Output of a DFT surrogate (not first-principles results).

Within ML-r2SCAN+rVV10, a neutral S vacancy in CsAgZrS3 [P21/m] (S-rich) is found to have an E_form of 2.06 eV.
Within ML-r2SCAN, a neutral mercury vacancy (V_{Hg}) in Zn8Hg7CaS16 [P1, #1] (under mercury-rich conditions) is found to have an E_form of 2.26 eV.
A neutral tin vacancy (V_{Sn}) in SnSe3 [P2_1/m, #11] (under tin-rich conditions) was studied in ML-r2SCAN+rVV10, where its E_form equals 1.23 eV.
A neutral zirconium vacancy (V_{Zr}) in CeZrC2 [R-3m, #166] (under zirconium-rich conditions) was studied in ML-r2SCAN, where its E_form equals 6.63 eV.
Within ML-r2SCAN, a neutral scandium vacancy (V_{Sc}) in SnRh2Sc6 [Immm, #71] (under scandium-rich conditions) is found to have an E_form of 1.73 eV.
Within ML-r2SCAN, a neutral oxygen vacancy (V_{O}) in TmGa2BiO6 [C2/c, #15] (under oxygen-rich conditions) is found to have an E_form of 4.20 eV.
A neutral scandium vacancy (V_{Sc}) in Sc3LaO6 [Ia-3, #206] (under scandium-rich conditions) was studied in ML-r2SCAN, where its E_form equals 12.80 eV.
Within ML-r2SCAN, a neutral calcium vacancy (V_{Ca}) in Fe2CaC2 [Fddd, #70] (under calcium-rich conditions) is found to have an E_form of 3.22 eV.
Within ML-r2SCAN, a neutral Ta vacancy in LiTaSeS [P63mc] (Ta-rich) is found to have an E_form of 3.44 eV.
A neutral Ru vacancy in Nb2RuB2 [P4/mmm] (Ru-rich) was studied in ML-r2SCAN, where its E_form equals 1.92 eV.
Within ML-r2SCAN+rVV10, a neutral nitrogen vacancy (V_{N}) in C4H12N6NiS2 [P2_1/c, #14] (under nitrogen-rich conditions) is found to have an E_form of 2.14 eV.
A neutral cobalt vacancy (V_{Co}) in Co3Fe4 [I4/mmm, #139] (under cobalt-rich conditions) was studied in ML-r2SCAN, where its E_form equals 2.23 eV.
A neutral gallium vacancy (V_{Ga}) in GaPtLa [Pnma, #62] (under gallium-rich conditions) was studied in ML-r2SCAN, where its E_form equals 1.58 eV.
Within ML-r2SCAN, a neutral Mn vacancy in HfVMn6 [P63/mmc] (Mn-rich) is found to have an E_form of 1.74 eV.
Within ML-r2SCAN, a neutral C vacancy in TaVGaC [P-6m2] (C-rich) is found to have an E_form of 2.25 eV.
Within ML-r2SCAN+rVV10, a neutral selenium vacancy (V_{Se}) in HfZn2Se4 [I-4, #82] (under selenium-rich conditions) is found to have an E_form of 3.53 eV.
Within ML-r2SCAN, a neutral magnesium vacancy (V_{Mg}) in Mg2La [P6_3/mmc, #194] (under magnesium-rich conditions) is found to have an E_form of 1.24 eV.
A neutral nitrogen vacancy (V_{N}) in Ir2Sn3Ti2MnO9N2 [P3, #143] (under nitrogen-rich conditions) was studied in ML-r2SCAN, where its E_form equals 2.87 eV.
Within ML-HSE06, a neutral oxygen vacancy (V_{O}) in PbSiO4 [Cmcm, #63] (under oxygen-rich conditions) is found to have an E_form of 1.89 eV.
Within ML-r2SCAN+rVV10, a neutral sulfur vacancy (V_{S}) in ZnMg2SiS4 [Pmn2_1, #31] (under sulfur-rich conditions) is found to have an E_form of 3.73 eV.
A neutral oxygen vacancy (V_{O}) in Cr2P4O13 [P2_1/c, #14] (under oxygen-rich conditions) was studied in ML-r2SCAN, where its E_form equals 4.13 eV.
Within ML-r2SCAN+rVV10, a neutral indium vacancy (V_{In}) in InNaK2Br6 [P2_1/c, #14] (under indium-rich conditions) is found to have an E_form of 6.20 eV.
A neutral silicon vacancy (V_{Si}) in Ba2SiTeC2 [P2, #3] (under silicon-rich conditions) was studied in ML-r2SCAN, where its E_form equals 1.96 eV.
Within ML-r2SCAN, a neutral O vacancy in In8ScTi3Ru4O24 [P-1] (O-rich) is found to have an E_form of 3.91 eV.